# Output of a DFT surrogate for real and hypothetical materials (not calculations)

With ML-r2SCAN, we obtain for the Tb–K exchange defect in rhombohedral KTbTe₂ (space group No. 166) (charge: 0) a total energy change on exchanging the positions of two nearby atoms of 1.72 eV.